Machine-learning estimates, not calculations

[ML-estimated r²SCAN+rVV10] film of α-MoGe₂(001) on orthorhombic calcium hydride (001) (remark: this method failed a lab check: work of separation): W_sep = 1.7 J/m²
[ML-estimated r²SCAN+rVV10] film of silicon carbide (111)B [F4̄3m] on trigonal Hf₂N₂S(0001): W_sep = 1.7 J/m²
[ML-estimated r²SCAN+rVV10] film of tetragonal titanium diantimonide (110) on orthorhombic AuSn₄(010): W_sep = 1 J/m²
[ML-estimated r²SCAN+rVV10] film of cubic tantalum carbide (100) on tetragonal tribarium silicate (001) (remark: this method failed a lab check: work of separation): W_sep = 1.3 J/m²
[ML-estimated r²SCAN+rVV10] film of α-V₂C(010) on bcc tantalum(100): W_sep = 4.8 J/m²
[ML-estimated r²SCAN+rVV10] film of tetragonal tungsten disilicide (110) on tetragonal CsAgO(110) (remark: this method failed a lab check: work of separation): W_sep = 0.9 J/m²
[ML-estimated r²SCAN+rVV10] film of cubic LaZn(110) on cubic trivanadium silicide (110): W_sep = 3 J/m²
[ML-estimated r²SCAN+rVV10] film of mullite-type Bi₂Al₄O₉(001) on cubic ruthenium disulfide (100): W_sep = 0.6 J/m²
[ML-estimated r²SCAN+rVV10] Cmcm TaB(111) on Fm-3m Cu(111): W_sep = 3.7 J/m²
[ML-estimated r²SCAN+rVV10] film of trigonal calcium metaantimonate (101̄2) on rock-salt sodium iodide (100): W_sep = 0.5 J/m²
[ML-estimated r²SCAN+rVV10] film of monoclinic copper germanium selenide (010) on cubic Ca₃SnO(110): W_sep = 1.5 J/m²
[ML-estimated r²SCAN+rVV10] film of orthorhombic Zr₃AlN(001) on rhombohedral strontium nitride iodide (0001) (remark: this method failed a lab check: work of separation): W_sep = 0.5 J/m²